| Crystal | Symmetry | Case | Functional | Remark | Result |
|---|---|---|---|---|---|
| Cd2HgSeS2 | Cmc21 | substitutional arsenic on the selenium site (AsSe), at the defect's most favorable μ limit | ML-r2SCAN+rVV10 with HSE06 band edges | further charges may be stable | formation energy with Fermi level in mid gap 1.16 eV |
| glassy ZrSiON (19.6 at.% Zr, 18.8 at.% Si, 30.8 at.% O and 30.8 at.% N) | - | - | ML-r2SCAN+rVV10 | a learned potential made the glass | formation energy -2.29 eV/atom |